Sm3Sc3Al10O24 [#185] by ML-r²SCAN -> gravimetric heat capacity at constant volume (298 K) 0.553 kJ/(kg K)
AgBaP2 [#189] by ML-r2SCAN+rVV10 -> gravimetric heat capacity at constant volume (298 K) 0.305 kJ/(kg K)
ThSn2O6 [C2/m] by ML-r²SCAN -> gravimetric heat capacity at constant volume (298 K) 0.310 kJ/(kg K)
C8H4FeLi4NiS4 [#131] by ML-r2SCAN+rVV10 -> gravimetric heat capacity at constant volume (298 K) 0.893 kJ/(kg K)
V3Co2Si [#227] by ML-r²SCAN -> gravimetric heat capacity at constant volume (298 K) 0.444 kJ/(kg K)
Cu4Mo3WO16 [#74] by ML-r2SCAN+U -> gravimetric heat capacity at constant volume (298 K) 0.455 kJ/(kg K)
CsLaO2 [#15] by ML-r²SCAN -> gravimetric heat capacity at constant volume (298 K) 0.298 kJ/(kg K)
AgTeO2F [#11] by ML-r2SCAN+rVV10 -> gravimetric heat capacity at constant volume (298 K) 0.372 kJ/(kg K)
ZrPdGa [Pnma] by ML-r²SCAN -> gravimetric heat capacity at constant volume (298 K) 0.265 kJ/(kg K)
RbK2BiBr6 [#146] by ML-r2SCAN+rVV10 -> gravimetric heat capacity at constant volume (298 K) 0.285 kJ/(kg K)
LiCdF3 [#62] by ML-r²SCAN -> gravimetric heat capacity at constant volume (298 K) 0.616 kJ/(kg K)
AgAlAs2S6 [#43] by ML-r²SCAN -> gravimetric heat capacity at constant volume (298 K) 0.468 kJ/(kg K)
DyZrBa [#189] by ML-r²SCAN -> gravimetric heat capacity at constant volume (298 K) 0.187 kJ/(kg K)
V15Ga3Ge3W3C8 [#139] by ML-r²SCAN -> gravimetric heat capacity at constant volume (298 K) 0.350 kJ/(kg K)
NiPtF6 [#148] by ML-r2SCAN+U -> gravimetric heat capacity at constant volume (298 K) 0.432 kJ/(kg K)
SrLiScS3 [P21/m] by ML-r²SCAN -> gravimetric heat capacity at constant volume (298 K) 0.568 kJ/(kg K)
Sc4Ru7Sb6 [#229] by ML-r²SCAN -> gravimetric heat capacity at constant volume (298 K) 0.248 kJ/(kg K)
Nb7Mo [#166] by ML-r²SCAN -> gravimetric heat capacity at constant volume (298 K) 0.257 kJ/(kg K)
Mo2Al21B6 [#71] by ML-r²SCAN -> gravimetric heat capacity at constant volume (298 K) 0.710 kJ/(kg K)
IrBe [Pm-3m] by ML-r²SCAN -> gravimetric heat capacity at constant volume (298 K) 0.199 kJ/(kg K)
La2Y3Co5Ge10 [#10] by ML-r²SCAN -> gravimetric heat capacity at constant volume (298 K) 0.301 kJ/(kg K)
AlCrSbO6 [#102] by ML-r2SCAN+U -> gravimetric heat capacity at constant volume (298 K) 0.517 kJ/(kg K)
Mn5Si3 [#193] by ML-r²SCAN -> gravimetric heat capacity at constant volume (298 K) 0.486 kJ/(kg K)
LaPtIn2 [#63] by ML-r²SCAN -> gravimetric heat capacity at constant volume (298 K) 0.174 kJ/(kg K)